In place of calculations or measurements, all entries below give a machine-learned model's estimate of what the named method would yield. Some random noise has been added.

According to ML-r2SCAN+rVV10, the work of adhesion (energy per area to part the interface into relaxed surfaces, leaving the impurity where the energy is lower) for TiAl(101) on Ti-terminated Ti2SnC(0001) with 4.3e14 atoms/cm² of O trapped beneath the film (remark: this method has passed no lab check, and failed one on pairs that react) equals 3.3 J m-2.
The ML-r²SCAN data give the energy of segregation (dopant at the optimal interface site minus dopant in the semiconductor) for In on the Si sublattice located at the Si(001)/Ca5Ge3 (relaxed from COD 1525750) boundary (remark: an idealized interface) as -1.5 eV.
The table lists the ML-r2SCAN+rVV10 work of separation for Ta-terminated ε-TaN-structured TaN(0001) covered first with a sheet density of 3.2e14 H atoms per cm² and then with Ni(001) (remark: this method has passed no lab check, and failed one on pairs that react) as about 4.8 J m-2.
The ML-HSE06 data give the binding energy (positive if they attract) (between neutral defects) for Al on Si's site next to Be on Si's site in diamond cubic Si (Fd-3m) as 0.5 eV.
The predicted work of separation after relaxation for Bi(0001)/ZrSiO4(101) with O at an areal density of 6.8 nm^-2 between film and substrate (remark: not checked against measurements), using ML-r²SCAN, is about 0.5 J m-2.
In this work, the complex binding energy (energy cost of separating the pair) for neutral pair from neutral constituents for In on Ge's site next to interstitial Cr in zinc-blende SiGe (F-43m, an ordered alloy) at the ML-HSE06 level is 1.53 eV.
